Estimates for ideal, clean interfaces

Compound & Functional & Remark & Result \\
\hline
P63/mmc AuSn(0001) on P21/c Bi2O3(010) & estimated r²SCAN+rVV10 & this method failed a lab check: work of separation & work per unit area to separate the interface into two free surfaces 0.56 J/m² \\
monoclinic Pt$_{3}$Si (110)/tetragonal KAgO (101) interface & estimated r²SCAN+rVV10 & this method failed a lab check: work of separation & work per unit area to separate the interface into two free surfaces 1.13 J/m² \\
P6/mmm ScB2(11-20) on Fm-3m AcH2(111) & estimated r²SCAN+rVV10 & - & work per unit area to separate the interface into two free surfaces 1.8 J/m² \\
Pm-3m Ti3AlN(110) on Cmcm TiSi2(001) & estimated r²SCAN+rVV10 & - & work per unit area to separate the interface into two free surfaces 4.11 J/m² \\
Pnma CaZrO3(001) on I41/a ZrGeO4(001) & estimated r²SCAN+rVV10 & - & work per unit area to separate the interface into two free surfaces 1.67 J/m² \\
Ag2BaSnSe4(001) [I222] on BiVO4(010) [Pbcn] & estimated r²SCAN+rVV10 & - & work per unit area to separate the interface into two free surfaces 0.46 J/m² \\
orthorhombic YSi (010)/cubic MgPd (111) interface & estimated r²SCAN+rVV10 & - & work per unit area to separate the interface into two free surfaces 2.72 J/m² \\
A15 Cr$_{3}$Si (100)/CsCl-type NdZn (111) interface & estimated r²SCAN+rVV10 & - & work per unit area to separate the interface into two free surfaces 3.14 J/m² \\
C2/m Sr2Ru3O10(100) on P6/mmm HfB2(0001) & estimated r²SCAN+rVV10 & - & work per unit area to separate the interface into two free surfaces 5.67 J/m² \\
tetragonal PdS (001)/rock-salt NaI (100) interface & estimated r²SCAN+rVV10 & - & work per unit area to separate the interface into two free surfaces 0.41 J/m² \\
P42/nmc HfO2(100) on P4/nmm BiOBr(001) & estimated r²SCAN+rVV10 & - & work per unit area to separate the interface into two free surfaces 0.31 J/m² \\
tetragonal Fe$_{2}$B (001)/defect chalcopyrite ZnIn$_{2}$Se$_{4}$ (001) interface & estimated r²SCAN+rVV10 & this method failed a lab check: work of separation & work per unit area to separate the interface into two free surfaces 2.32 J/m² \\
Mo(110) on KTaO3(110) (cubic perovskite structure) & estimated r²SCAN+rVV10 & this method failed a lab check: a work of adhesion's change between two substrates & reversible work per unit area to separate the interface into two free surfaces 1.59 J/m² \\
cubic Rb$_{2}$PbCl$_{6}$ (110)/orthorhombic GeS (001) interface & estimated r²SCAN+rVV10 & - & work per unit area to separate the interface into two free surfaces 0.3 J/m² \\
cubic CoCr$_{2}$O$_{4}$ (110)/cubic TlBr (110) interface & estimated r²SCAN+rVV10 & - & work per unit area to separate the interface into two free surfaces 0.67 J/m² \\
Re(0001) on Ta2C(0001) (anti-CdI2 structure) & estimated r²SCAN+rVV10 & this method has passed no lab check, and failed one on pairs that react & reversible work per unit area to separate the interface into two free surfaces 5.77 J/m² \\